alpha-aluminium, dilute-limit Ga incorporation / ML-r²SCAN / heat of solution from its element: 0.3 eV